Machine-learning estimates, not calculations

At the ML-predicted r2SCAN+rVV10 level, CsCl-type HoHg(111) on a cubic LaMg2(100) substrate shows a work of separation of 2.15 J/m².
According to ML-predicted r2SCAN+rVV10, trigonal PtS2(0001) on an orthorhombic CaSO4(100) substrate has a work of separation of 0.27 J/m².